Rough figures, taken from calculations and perturbed at random

| crystal | symmetry | case | theory | result |
|---|---|---|---|---|
| α-Al2O3 | - | Zr occupying one Al site adjacent to C on the O sublattice | approximate HSE06 | distance of the +2/+1 level below the conduction band 5.47 eV |
| o-HfO2 | Pca21 | complex of Si at a Hf site and Zr substituting for Hf | approximate HSE06 | binding energy associated with Si_Hf(-2) + Zr_Hf(0) → Si_Hf–Zr_Hf(-2) 0.29 eV |